Estimates, from a fitted model

Columns: ML-estimated lattice constant a [angstroms]; ML-estimated bulk modulus B [GPa]
cubic Ba₀.₅₃Pb₀.₄₇HfO₃ (#221) is 4.382, 154
cubic NiP₂O₆ (#205) is 6.77, 86
tetragonal PrSi₂Pd (#107) is 4.322, 113
cubic TmHfZrTaC₄ (#225) is 5.047, 223
SmFe0.25Ru0.75AsO0.73F0.27 (P4/nmm) is 4.118, 116
cubic BaLi₁.₅In₁₁.₅ (#226) is 10.87, 38.9
tetragonal ZnCd₀.₉Sr₀.₁Se₄C₄N₄ (#82) is 11.75, 13.4
CrOPd2 (P4/mmm) is 3.456, 158
tetragonal Sc₂InBr₂ (#127) is 7.33, 42.7
tetragonal Ag₀.₂Li₀.₈TlI₂ (#140) is 9.12, 16.2
trigonal KAgSO₄ (#156) is 5.514, 42.3
Ce2Co2Mn15 (R-3m) is 7.18, 107
cubic GaGe (#225) is 7.41, 55
Sr3BH3O3F3 (P63/m) is 8.37, 54
trigonal Mg₃NiNb₂O₉ (#165) is 5.265, 164
HInSnGeBiTe5 (Fm-3m) is 9.06, 29.0
FeBi2FO4 (P4/mmm) is 4.298, 91
hexagonal Hf₃Mn₇ (#194) is 5.284, 149
CaCu1.588Ni0.302As1.28Au0.72 (I4/mmm) is 4.275, 78
Ba3CoRhO6 (R-3c) is 10.38, 109
tetragonal SrRu₂S₄ (#87) is 8.74, 75
hexagonal La₀.₆Er₀.₄Cu₂ (#191) is 4.653, 71
rhombohedral Nd₃SiSe₂N₃ (#148) is 8.02, 90
KNbGe3O9 (P-6c2) is 7.04, 64